Surrogate-model predictions

Within ML-estimated DFT-HSE06, an interstitial K atom complexed with Ta substituting for Hf in orthorhombic HfO₂ (space group Pca2₁) (remark: shallow levels aren't counted) is found to have a (0/-2) charge transition level above the VBM of 5.01 eV.
An interstitial Cr atom complexed with Ga substituting for Zr in monoclinic ZrO₂ was studied in ML-DFT-HSE06 (remark: shallow levels aren't counted), where its (+1/0) charge transition level above the VBM equals 3.03 eV.
An interstitial Co atom complexed with Fe substituting for Ga in GaN was studied in estimated DFT-HSE06 (remark: shallow levels aren't counted), where its (+2/+1) charge transition level above the VBM equals 1.26 eV.
Within surrogate DFT-HSE06, vanadium substituting for C complexed with P substituting for Si in 4H-SiC (space group P6₃mc) (remark: shallow levels aren't counted) is found to have a (+2/+1) charge transition level above the VBM of 1.21 eV.
Within surrogate DFT-HSE06, P substituting for O complexed with Ca substituting for Al in α-Al₂O₃ (space group R3̄c) (remark: shallow levels aren't counted) is found to have a (+2/0) charge transition level above the VBM of 2.73 eV.